Estimates, from a fitted model

# ML-estimated refractive index n; ML-estimated Debye temperature Θ_D [kelvins]
barium tungsten fluoride (BaWF6) is 1.51 256
Y9GaTe9N4 is 2.97 229
ZnCs4(ClO)2 is 1.70 144
calcium sodium fluoride (CaNaF3) is 1.37 465
potassium platinum oxide (K2PtO3) is 2.07 294
ZnAg8C2I2N4O2 is 2.26 149
aluminum manganese oxide (AlMn2O10) is 2.14 306
Mg3Al2Ge3O12 is 1.78 665
sodium rubidium telluride (Na1.92Rb0.08Te) is 2.08 204
monoclinic K2MoO3Se (C2/m, No. 12) is 1.86 213
orthorhombic Fe2N2O7F2 (Amm2, No. 38) is 1.81 368
rhombohedral indium bismuth sulfide (InBiS3) (R-3c, No. 167) is 3.21 214
sodium magnesium aluminum chloride (Na2MgAlCl7) is 1.58 248
CuH12Br3.25N2Cl0.75O2 is 1.71 240
beryllium tin phosphide (BeSnP2) is 3.18 441
Ca0.405Sr0.336Ba0.2461B0.013F2 (Fm-3m) is 1.44 364